Every entry in this file is a machine-learned estimate of what the listed functional would return, not a calculated or measured result. Some random noise has been added.

Here the E_b (neutral defects, energy cost of separating the pair) for a substitutional lanthanum dopant adjacent to an iron interstitial defect in Ge (germanium) is given by ML-HSE06 as 1.95 eV.
Q: What is the ML-HSE06 pair binding energy for neutral pair from neutral constituents (isolated defects minus complex) for an interstitial palladium atom adjacent to beryllium on a lattice site in α-Ge? A: 1.4 eV.
With the ML-HSE06 functional, the interstitial binding energy (relative to the existing neutral cluster and a distant neutral interstitial, positive if bound) for the complex formed when N at an interstitial site joins the CV cluster in diamond cubic Si (Fd-3m) works out to 4.43 eV.
If ML-HSE06 is used for a defect pair of interstitial Mo and a Li substitutional (Mo_i–Li_Ge) in diamond-cubic germanium (Fd-3m, cubic), the resulting complex binding energy for neutral defects (energy cost of separating the pair) is about 2.3 eV.
